Learned estimates of DFT results for real and hypothetical materials (not calculations)

At the ML-r2SCAN level, tetragonal Sc3TiPd12 (P4/mmm) shows a plasma frequency of 3.77 eV.
According to ML-r2SCAN+rVV10, the (100) surface of GeTeS (P21/c) (from the bulk band edges) has an ionisation energy of 5.49 eV.
At the ML-r2SCAN+rVV10 level, monoclinic RbCuS2 (P21/c) shows a bulk elastic modulus of 30.6 GPa.
At the ML-BEEF-vdW, on RPBE's structures level, hexagonal Y2Cu2Te(10-10) surface (P-6m2) shows an energy of adsorption Ead of oxygen at the BEEF-vdW level of -2.63 eV.
According to ML-HSE06, orthorhombic Sr4Sn3O10 (Cmce) has a high-frequency dielectric constant of 3.54.
According to ML-PBEsol, the (10-12) surface of IrSi4N3 (P63/mmc) has an E_surf of 1.83 J/m2.
According to ML-HSE06, a S substitutional on Bi in trigonal CaMg2Bi2 (P-3m1) (remark: further charges may be stable) has an acceptor ionization energy (0/-) of 1.10 eV.
According to ML-r2SCAN+rVV10, orthorhombic Ga3ZnO (Cmcm) has a shear modulus of 32.4 GPa.
According to ML-r2SCAN, the (310) surface of Mg4B6O12Te (I-43m) (from the bulk band edges) has an ionisation energy of 7.08 eV.
According to ML-r2SCAN, quasi-harmonic to first order, Al8ZnIn2SnN12 (P-1) has an average linear CTE at room temperature (r2SCAN) of 3.7 ppm/K.
At the ML model of a dielectric-dependent hybrid + SOC level, the La0.5Y0.5Al0.25Sc0.75O3/AgSb0.5Ta0.5O3 interface, (001) orientation, at the in-plane lattice constant of AgTaO3 (remark: this method failed a lab check) shows a hole barrier from the first layer into the second layer of -0.35 eV.
According to ML-r2SCAN on a learned potential's paths, O vacancy (V_O) diffusion in triclinic Ta2Te2O11 (P-1) (ion charge: 1, path: the easiest) has an Em of 1.42 eV.
According to ML-r2SCAN+rVV10, cubic Ba2Bi18Te7S16 (F-43m) has a predicted bandgap of 0.00 eV.
According to ML-r2SCAN, trigonal Cu3Ag18Mo6Br3O22F14 (P3m1) has a high-frequency dielectric constant of 5.06.
According to ML-HSE06, orthorhombic Tl2PdSe2 (Pbam) has a predicted bandgap of 0.00 eV.
At the ML-r2SCAN level, the In–La antisite pair in cubic La3Rh4In13 (Pm-3n) (charge: 0) shows a site-exchange energy for two neighboring atoms of 1.50 eV.